{"formula": "NiSe", "sg": "P42/mmc", "case": "Ni and Se on each other's sites, charge: 0", "xc": "ML-DFT-r2SCAN", "energy to exchange two nearby atoms [eV]": 4.21}
{"formula": "film of Sr(001) on BaF2(111)", "xc": "ML-r2SCAN+rVV10 with HSE06 band edges", "electron barrier [eV]": 1.21}
{"formula": "1L SnS/PdTe2", "xc": "ML-r2SCAN+rVV10 with HSE06 band edges", "remark": "this method failed a lab check", "electron barrier [eV]": 1.31}
{"formula": "orthorhombic Al4NiMg", "sg": "Cmmm, No. 65", "xc": "ML-DFT-r2SCAN", "shear modulus [GPa]": 51}